Estimated by a model fitted to DFT

When a mullite-type Bi2Al4O9(100)/spinel Mg2GeO4(110) stack is calculated with surrogate r2SCAN+rVV10, the W_sep is 1.57 J m⁻².
When a zircon-type HfSiO4(100)/zinc-blende AlSb(110) stack is calculated with surrogate r2SCAN+rVV10, the W_sep is 1.2 J m⁻².
When a cubic ScAs(100)/hexagonal PbI2(0001) stack is calculated with surrogate r2SCAN+rVV10 (remark: this method failed a lab check: work of separation), the W_sep is 0.26 J m⁻².
We ran surrogate r2SCAN+rVV10 on a hexagonal Dy(0001)/tetragonal Nb5Te4(110) stack and found that its W_sep is 1.89 J m⁻².
When P4/mmm FePd(001) on Fd-3m HfW2(100) is calculated with surrogate r2SCAN+rVV10, the W_sep is 5.33 J m⁻².
We ran surrogate r2SCAN+rVV10 on P-6m2 ZrTe(10-10) on Immm Rb2PtS2(011) (remark: this method failed a lab check: work of separation) and found that its W_sep is 0.36 J m⁻².
When a rhombohedral Ti5Al2C3(0001)/fcc Au(110) stack is calculated with surrogate r2SCAN+rVV10, the W_sep is 3.98 J m⁻².
We ran surrogate r2SCAN+rVV10 on P63/mmc Mg(0001) on Fm-3m Au(110) and found that its W_sep is 2.58 J m⁻².